Surrogate-model predictions for possibly hypothetical materials (not calculations)

At the ML-r²SCAN+rVV10 with HSE06 band edges level, Hf (0001) on a GaS (0001) substrate (remark: this method failed a lab check) shows an electron barrier of 1.4 eV.